Learned estimates of DFT results for known or invented materials

According to ML-r2SCAN+rVV10, RaSr2ZnO in P4/mmm, no. 123 has an rms band velocity at the Fermi level of 3.6 ×10⁵ m/s.
According to ML-r2SCAN meta-GGA, Mn5Zn4In in P4/mmm has a lightness (L*) of 76.
At the ML-r2SCAN+rVV10 level, Cu2ZnSnTeSe3 in Cm, no. 8 shows a magnetization M of 0.00 μ_B/atom.
According to ML-r2SCAN meta-GGA, HoPdZr in P-62m, no. 189 has a bandwidth of hyperbolic dispersion of 0.00 eV.